Approximate values from a learned model for materials that may not exist (not calculations):

crystal & symmetry & case & theory & remark & result \\
\hline
non-crystalline As–Sb–Se (31 at.% As, 35 at.% Sb and 34 at.% Se) & - & - & ML-r2SCAN+rVV10 & a learned potential made the glass & density 5.28 g/cm³ \\
GaAg$_{2}$AuS$_{4}$ & P1 & V$_{\mathrm{Ag}}^{×}$ defect, Ag-rich chemical potentials & ML-r2SCAN+rVV10 & - & formation energy 0.95 eV \\
RaFeN$_{3}$ & Cmcm & at T = 300 K & ML-r2SCAN meta-GGA & - & isotopically pure lattice thermal conductivity 3.9 W/(m K) \\
La$_{2}$InCuS$_{5}$ (100) surface & Pnma & from the bulk band edges & ML-HSE06 hybrid DFT & - & ionization potential 5.82 eV \\
Ra$_{10}$Np$_{5}$Ga$_{2}$Ni$_{3}$O$_{30}$ & R3 & at T = 300 K & ML-r2SCAN+U & - & isotopically pure lattice thermal conductivity 2.00 W/(m K) \\
Pt$_{3}$Ge (101) on a HgCdTe$_{2}$ (001) [zincblende (100)] substrate & - & - & ML-r2SCAN+rVV10 with HSE06 band edges & this method failed a lab check & electron barrier -0.15 eV \\
non-crystalline Ta–B–P (12 at.% Ta, 23 at.% B and 65 at.% P) & - & - & ML-r2SCAN meta-GGA & a learned potential made the glass & density 5.27 g/cm³ \\
Ba$_{9}$Zr$_{5}$N$_{3}$O$_{9}$ (11$\bar{2}$3) surface & R3m & - & ML-r2SCAN meta-GGA & - & surface energy 0.56 J/m2 \\
Ba2MgScSe4 & P2/m & - & ML-r2SCAN meta-GGA & - & plasma frequency 2.62 eV \\
ZnCoBi$_{6}$O$_{16}$ & P4/mmm & - & ML-r2SCAN+rVV10 & - & predicted band gap 0.00 eV \\
Cs3Cd2GeBr9 & P-3m1 & - & ML-r2SCAN+rVV10 & - & formation energy -1.41 eV/atom \\
CsCrBAsO$_{6}$ & Pna2$_{1}$ & - & ML-r2SCAN meta-GGA & - & shear modulus 37.9 GPa \\